Values estimated by a neural network for real and hypothetical materials (not first-principles results).

Q: What does ML-DFT (r2SCAN) give for Hf3Ni2Si3 (No. 63)?
A: The interband ε2 (3 eV) is 13.3.